Machine-learning estimates, not calculations

[ML-r²SCAN+rVV10] Pnma Ca2Sn(001) on Cmc21 Cs2S3(110): separation work = 0.99 J/m²
[ML-r²SCAN+rVV10] P63/mmc Ti(10-10) covered by Pm-3m PrCd(100): separation work = 2.67 J/m²
[ML-r²SCAN+rVV10] Pnma NdBO3(100) covered by Pm-3m Ni3Si(111) (remark: this method failed a lab check: work of separation): separation work = 1.38 J/m²
[ML-r²SCAN+rVV10] Fm-3m DyH2(111) on P63/mmc K3Bi(0001) (remark: this method failed a lab check: work of separation): separation work = 0.51 J/m²
[ML-r²SCAN+rVV10] P6422 TaSi2(0001) covered by Pm-3m MgPd(100): separation work = 3.48 J/m²
[ML-r²SCAN+rVV10] Im-3m Cr(100) covered by Pm-3m NiAl(110): separation work = 2.97 J/m²
[ML-r²SCAN+rVV10] I41/amd Sn(101) on Im-3m Nb(110): separation work = 2.87 J/m²
[ML-r²SCAN+rVV10] Fm-3m KCl(100) covered by P63/mmc C(0001) (remark: this method failed a lab check: work of separation): separation work = 0.26 J/m²
[ML-r²SCAN+rVV10] R-3m Sb2Te3(0001) covered by P63mc CdSe(0001)A: separation work = 0.26 J/m²
[ML-r²SCAN+rVV10] P63mc CdS(0001)A covered by R-3m Bi2Te2Se(0001): separation work = 0.26 J/m²
[ML-r²SCAN+rVV10] P213 PtAl(111) on Fm-3m Li2S(111) (remark: this method failed a lab check: work of separation): separation work = 1.31 J/m²
[ML-r²SCAN+rVV10] Cmmm Ta5B6(010) on Fd-3m Bi2Ir2O7(100): separation work = 2.47 J/m²
[ML-r²SCAN+rVV10] I-42m Cu2CdGeTe4(110) covered by P63/mmc MnBi(10-10) (remark: this method failed a lab check: work of separation): separation work = 0.95 J/m²
[ML-r²SCAN+rVV10] P6/mmm YbSi2(11-20) covered by P-6m2 NbN(10-10): separation work = 1.91 J/m²
[ML-r²SCAN+rVV10] Pm-3m Ca3PN(110) covered by I4/mmm MoSi2(001) (remark: this method failed a lab check: work of separation): separation work = 1.22 J/m²
[ML-r²SCAN+rVV10] Pna21 ZnSiN2(010) covered by Pm-3m TiRu(111) (remark: this method failed a lab check: work of separation): separation work = 3.24 J/m²
[ML-r²SCAN+rVV10] Pnma Cr3C2(001) covered by P63/mmc PtSn(10-10): separation work = 2.65 J/m²
[ML-r²SCAN+rVV10] Cc Ga2S3(010) covered by I4/m Ti5Se4(100) (remark: this method failed a lab check: work of separation): separation work = 1.02 J/m²
[ML-r²SCAN+rVV10] Pnma PbBr2(001) covered by Pnma BaCu2S2(101): separation work = 0.48 J/m²
[ML-r²SCAN+rVV10] C2/c Bi2Ti4O11(201) covered by Fm-3m Pt(100) (remark: this method failed a lab check: work of separation): separation work = 1.13 J/m²
[ML-r²SCAN+rVV10] I-42m Zr3GeO8(001) covered by Fd-3m Gd2Ti2O7(100): separation work = 1.93 J/m²
[ML-r²SCAN+rVV10] R-3m RbTbS2(10-14) covered by P6/mmm VB2(10-11) (remark: this method failed a lab check: work of separation): separation work = 0.84 J/m²
[ML-r²SCAN+rVV10] Im-3m Ta(110) covered by Pm-3m NdCd(110): separation work = 2.92 J/m²
[ML-r²SCAN+rVV10] Pm-3m NbO(100) on Fd-3m LaRh2(100): separation work = 3.58 J/m²